These calculated values have been blurred a little, so none is exact

Formula	Space group	Case	Theory	Remark	Result
4H-SiC	P63mc	Ti on Si's site next to interstitial C	approximate hybrid DFT (HSE06)	-	(-/2-) charge transition level below the CBM 0.19 eV
wurtzite aluminum nitride	-	defect pair of a C atom occupying a N lattice site and a Li atom occupying an Al lattice site (CN–LiAl)	approximate hybrid DFT (HSE06)	C_N–Li_Al(+4) can rearrange into a lower defect; C_N–Li_Al(+4) may not be converged; C_N–Li_Al can rearrange into a lower defect	binding energy of the complex (energy cost of separating the pair) for (C_N-Li_Al)⁴⁺ formed from C_N³⁺ + Li_Al⁺ 6.07 eV
zinc-blende gallium(III) phosphide	-	migration of the S interstitial, neutral	approximate DFT (r2SCAN)	-	3D migration energy barrier Em 0.98 eV
rhombohedral perovskite LAO	-	defect pair of a Hf atom occupying an Al lattice site and a Mg atom occupying an Al lattice site (HfAl–MgAl)	approximate hybrid DFT (HSE06)	-	binding energy of the complex (energy cost of separating the pair) for neutral defects 5.51 eV
o-hafnia	Pca2₁, No. 29	defect pair of a La atom occupying a Hf lattice site and an O vacancy (LaHf–VO)	approximate hybrid DFT (HSE06)	-	donor ionization energy (+/0) 2.16 eV
HfZrO4	Pc	C on O's site next to Ta on Hf's site, an ordered alloy	approximate hybrid DFT (HSE06)	-	binding energy of the complex (energy cost of separating the pair) for (C_O-Ta_Hf)³⁻ formed from C_O²⁻ + Ta_Hf⁻ 0.33 eV
silicon-I	-	defect pair of a substitutional Au atom and a substitutional Sb atom (AuSi–SbSi)	approximate hybrid DFT (HSE06)	-	(0/-) charge transition level below the CBM -0.04 eV
wurtzite gallium(III) nitride	-	defect pair of a C atom occupying a Ga lattice site and a C atom occupying a Ga lattice site (CGa–CGa)	approximate hybrid DFT (HSE06)	-	binding energy of the complex (energy cost of separating the pair) for (C_Ga-C_Ga)⁺ formed from C_Ga⁺ + C_Ga⁺ + e⁻ 1.7 eV